{"compound": "beryllium tin nitride (BeSnN2)", "space_group": "Pna2_1, No. 33", "method": "ML-r²SCAN shifted to the HSE06 gap", "direct absorption at 589 nm [per μm]": 0.0}
{"compound": "strontium calcium indium fluoride (Sr3CaIn4F12)", "space_group": "I-42m, No. 121", "method": "ML-r²SCAN+rVV10 shifted to the HSE06 gap", "direct absorption at 589 nm [per μm]": 0.0}
{"compound": "Hg(XeF2)4(AsF6)2", "space_group": "P2_1, No. 4", "method": "ML-r²SCAN+rVV10 shifted to the HSE06 gap", "direct absorption at 589 nm [per μm]": 0.0}
{"compound": "SrPbHgO2Br2", "space_group": "Cm, No. 8", "method": "ML-r²SCAN+rVV10 shifted to the HSE06 gap", "direct absorption at 589 nm [per μm]": 0.0}
{"compound": "Mg2Si2SbP3", "space_group": "C2, No. 5", "method": "ML-r²SCAN shifted to the HSE06 gap", "direct absorption at 589 nm [per μm]": 0.3}
{"compound": "scandium zirconium oxide (Sc2Zr2O7)", "space_group": "C2/m, No. 12", "method": "ML-r²SCAN shifted to the HSE06 gap", "direct absorption at 589 nm [per μm]": 0.0}
{"compound": "antimony pentafluoride (SbF5)", "space_group": "Cc, No. 9", "method": "ML-r²SCAN+rVV10 shifted to the HSE06 gap", "direct absorption at 589 nm [per μm]": 0.0}
{"compound": "radium palladium iridium oxide (Ra2PdIrO6)", "space_group": "C2/m, No. 12", "method": "ML-r²SCAN shifted to the HSE06 gap", "direct absorption at 589 nm [per μm]": 4.7}
{"compound": "ZnSnV2O8", "space_group": "C2/m", "method": "ML-r²SCAN shifted to the HSE06 gap", "direct absorption at 589 nm [per μm]": 0.0}
{"compound": "cesium francium cadmium hydride (Cs2FrCdH5)", "space_group": "I4/mcm, No. 140", "method": "ML-r²SCAN shifted to the HSE06 gap", "direct absorption at 589 nm [per μm]": 0.0}
{"compound": "cesium hexafluorovanadate(V) (CsVF6)", "space_group": "R-3m, No. 166", "method": "ML-r²SCAN shifted to the HSE06 gap", "direct absorption at 589 nm [per μm]": 0.0}
{"compound": "C10H10KCl5N2", "space_group": "Ibam, No. 72", "method": "ML-r²SCAN+rVV10 shifted to the HSE06 gap", "direct absorption at 589 nm [per μm]": 0.0}